1. Li2AlH2 in #71: ML-r²SCAN bulk modulus B_0 38.4 GPa
2. CoNi4 in #139: ML-PBEsol bulk modulus B_0 238 GPa
3. Cd2TeSe2O in #9: ML-r2SCAN+rVV10 bulk modulus B_0 40.2 GPa
4. Ba2RhC2 in #164: ML-r²SCAN bulk modulus B_0 56 GPa
5. LaSnO6 in #154: ML-PBEsol bulk modulus B_0 84 GPa
6. Cs2Cu2TiSnS6 in #5: ML-r2SCAN+rVV10 bulk modulus B_0 23.4 GPa
7. TaMoGa in #107: ML-r²SCAN bulk modulus B_0 209 GPa
8. SrCaCd2O4 in #11: ML-r²SCAN bulk modulus B_0 113 GPa
9. Sc6Al2Cd4SiSn3P16 in #1: ML-r²SCAN bulk modulus B_0 73 GPa
10. YCrW2O8 in #1: ML-r²SCAN bulk modulus B_0 161 GPa
11. Cs3Mg2CdF9 in P-3m1: ML-r²SCAN bulk modulus B_0 64 GPa
12. Ba2Sr8In in #12: ML-r2SCAN+rVV10 bulk modulus B_0 12.2 GPa
13. ZnGa6B3As3S10 in #2: ML-r²SCAN bulk modulus B_0 49.7 GPa
14. Mn3CrO4 in Cmmm: ML-r2SCAN+U bulk modulus B_0 152 GPa
15. Li2Cr2(VO4)3 in #2: ML-r2SCAN+rVV10 bulk modulus B_0 78 GPa
16. Ta4Ga2C in #71: ML-r²SCAN bulk modulus B_0 210 GPa